# ML estimates for known or invented materials (not calculations)

With an ML model of a learned potential, we obtain for amorphous Ta59Si41 oxynitride with 27% N a density of 5.53 g/cm³.

With ML-r²SCAN, we obtain for cubic double perovskite Sr2GaSbO6 a hole mass of 1.79 m_e.

Calculations on Rb2ThIrO6 (P63mc) with ML-r²SCAN (remark: without LO-TO splitting) yield a highest zone-center phonon frequency of 800 cm⁻¹.

Calculations on HfRh4Zn3 (I4/mmm) with ML-r²SCAN yield a bulk modulus of 197 GPa.

With ML-r²SCAN, we obtain for Ca8IrPt2In (P2/m) a plasma frequency of 2.47 eV.

Calculations on Al2SnS4 (P4/n) with ML-r2SCAN+rVV10 yield a formation energy of -0.99 eV per atom.

With ML-r2SCAN+rVV10 with HSE06 band edges, we obtain for P63/mmc Ta4AlC3(0001) on Fm-3m CaS(100) (remark: this method failed a lab check) an electron barrier of 0.19 eV.

With ML-r²SCAN, we obtain for BeYScSe4(100) (Pnma) a surface energy of 0.54 J/m².

With ML-r2SCAN+rVV10, we obtain for amorphous Cu44Sr38Zr18 oxide (remark: a learned potential made the glass) a Young's modulus of 69 GPa.

Calculations on Li6Ba8Mg2NF23 (Immm) with ML-HSE yield an electronic permittivity of 2.54.

Calculations on GaGeSeS glass (atomic ratio Ga:Ge:Se:S = 35:10:31:24) with ML-HSE (remark: a learned potential made the glass) yield an estimated gap without tail states of 2.60 eV.

Calculations on the interface between WIr and GaN(000-1) with ML-r²SCAN yield an interface energy of 2.19 J/m².

Calculations on an amorphous SiO2/HfO2 stack with an oxide layer whose cations are 50% carbon and 50% calcium with ML-r²SCAN (remark: a learned potential made the glass; this method failed a lab check; the HfO2 is largely crystalline) yield a threshold shift of -0.766 V.

With ML-HSE06 with spin–orbit coupling, we obtain for the Al0.8125Ga0.1875N/In0.3125Ga0.6875N interface on GaN(0001) (remark: this method failed a lab check) a hole barrier from the first layer into the second of -0.81 eV.

Calculations on TaZrAsS glass (atomic ratio Ta:Zr:As:S = 59:14:20:7) with ML-r²SCAN (remark: a learned potential made the glass) yield a static dielectric constant of 19.3.

Calculations on Nb3Cl8 (P-3m1) with ML-r2SCAN+rVV10 (remark: without LO-TO splitting) yield a highest zone-center phonon frequency of 393 cm⁻¹.